Estimates for ideal, clean interfaces

## P63/mmc Hf(0001) on C2/m TaTe2(20-1)
estimated r²SCAN+rVV10 results
interface separation energy: 1.9 J/m2

## orthorhombic Pd₃B(110)/orthorhombic OsSb₂(101) interface
estimated r²SCAN+rVV10 results
remark: this method failed a lab check: work of separation
interface separation energy: 2.68 J/m2

## cubic ZrO₂(111)/monoclinic PrCuS₂(001) interface
estimated r²SCAN+rVV10 results
interface separation energy: 0.91 J/m2

## cubic LaH₂(111)/rhombohedral PtTe(0001) interface
estimated r²SCAN+rVV10 results
interface separation energy: 1.98 J/m2

## trigonal Sc₂C(01-11)/tetragonal In(101) interface
estimated r²SCAN+rVV10 results
interface separation energy: 1.74 J/m2

## hexagonal C(0001)/cubic ThTe(111) interface
estimated r²SCAN+rVV10 results
interface separation energy: 1.2 J/m2

## hexagonal Ta₂GaC(0001)/hexagonal ScTe(10-10) interface
estimated r²SCAN+rVV10 results
interface separation energy: 1.61 J/m2

## tetragonal ZnCN₂(110)/monoclinic ZnWO₄(010) interface
estimated r²SCAN+rVV10 results
interface separation energy: 0.61 J/m2

## TiSi₂(111) [Fddd]/rhombohedral TlBiTe₂(0001) interface
estimated r²SCAN+rVV10 results
remark: this method failed a lab check: work of separation
interface separation energy: 0.51 J/m2

## rhombohedral Ga₂O₃(01-12)/orthorhombic Bi₂MoO₆(120) interface
estimated r²SCAN+rVV10 results
interface separation energy: 1.24 J/m2

## orthorhombic MoP₂(111)/cubic YPd₃(110) interface
estimated r²SCAN+rVV10 results
interface separation energy: 2.9 J/m2

## hexagonal Lu(10-11)/cubic V₃Ge(100) interface
estimated r²SCAN+rVV10 results
interface separation energy: 3.39 J/m2

## hexagonal Hf(0001)/tetragonal TiAl(110) interface
estimated r²SCAN+rVV10 results
interface separation energy: 3.8 J/m2

## tetragonal CuAl₂(211)/rhombohedral KDyS₂(10-14) interface
estimated r²SCAN+rVV10 results
remark: this method failed a lab check: work of separation
interface separation energy: 0.92 J/m2

## W(110)/Sr-terminated orthorhombic perovskite-type SrHfO₃(010) stack
estimated r²SCAN+rVV10 results
remark: this method failed a lab check: a work of adhesion's change between two substrates
work of interfacial separation per unit area: 1.23 J/m2

## orthorhombic SrSi₆N₈(010)/hexagonal MnTe(10-12) interface
estimated r²SCAN+rVV10 results
interface separation energy: 1.17 J/m2

## tetragonal ZrH₂(101)/tetragonal Tb₂O₂Te(103) interface
estimated r²SCAN+rVV10 results
remark: this method failed a lab check: work of separation
interface separation energy: 1.25 J/m2

## tetragonal TaNi₂(001)/monoclinic TaSe₃(10-1) interface
estimated r²SCAN+rVV10 results
interface separation energy: 1.73 J/m2

## Fm-3m Co2MnGa(100) on F-43m GaP(100)
estimated r²SCAN+rVV10 results
remark: this method failed a lab check: work of separation
interface separation energy: 3.34 J/m2

## Cmcm ZrSi2(021) on R-3m Bi3Se4(0001)
estimated r²SCAN+rVV10 results
interface separation energy: 1.25 J/m2

## orthorhombic V₂C(110)/cubic HfO₂(110) interface
estimated r²SCAN+rVV10 results
remark: this method failed a lab check: work of separation
interface separation energy: 3.47 J/m2

## cubic MgAg(110)/orthorhombic BiCuS₂(001) interface
estimated r²SCAN+rVV10 results
remark: this method failed a lab check: work of separation
interface separation energy: 1.17 J/m2

## trigonal TiSe₂(0001)/trigonal Ti₃O(10-10) interface
estimated r²SCAN+rVV10 results
interface separation energy: 2.17 J/m2

## Cu₃Au(111)/W-terminated tungsten carbide-type WC(0001) stack
estimated r²SCAN+rVV10 results
remark: this method has passed no lab check, and failed one on pairs that react
work of interfacial separation per unit area: 3.96 J/m2